Output of a DFT surrogate (not calculations).

When In2PdIr (001) in P4/mmm is calculated with ML-PBEsol, the E_surf is 1.25 J m-2. When the (001) surface of Ni2Au2Zn3 in C2/m is calculated with ML-r2SCAN, the E_surf is 1.16 J m-2. When AgBa6KO2 (11-1) in C2/m is calculated with ML-PBEsol, the E_surf is 0.25 J m-2. We ran ML-PBEsol on Fe3GeN (101) in P-421m and found that its E_surf is 1.78 J m-2. We ran ML-r²SCAN+rVV10 on Cd2LaCsTe2O2 (01-12) in R-3m and found that its E_surf is 0.46 J m-2. We ran ML-r2SCAN on PdBaSi4 (100) in C2/m and found that its E_surf is 0.79 J m-2. When Nb3Ta3As5Se2S2 (11-21) in P-62m is calculated with ML-r2SCAN, the E_surf is 1.12 J m-2. When In2Mg4Ba (01-18) in R-3m is calculated with ML-r2SCAN, the E_surf is 0.65 J m-2. We ran ML-r²SCAN+rVV10 on PbSe3 (001) in P21/m and found that its E_surf is 0.21 J m-2. We ran ML-r2SCAN on the (10-1) surface of Ir16Ni7Ge in Cm and found that its E_surf is 2.53 J m-2. When RuCd (211) in Pm-3m is calculated with ML-r2SCAN, the E_surf is 0.95 J m-2. When Sr3Ge6Au2 (31-1) in C2/m is calculated with ML-r2SCAN, the E_surf is 0.64 J m-2. When Zr2GaScNaN5 (10-10) in R3m is calculated with ML-r2SCAN, the E_surf is 1.59 J m-2. When the (001) surface of ScNiB2 in Pnma is calculated with ML-r2SCAN, the E_surf is 2.48 J m-2. We ran ML-r2SCAN on RuInBa2O6 (010) in P21/c and found that its E_surf is 1.24 J m-2. We ran ML-r2SCAN on Al4Rh2Sc5 (211) in Pbam and found that its E_surf is 1.61 J m-2.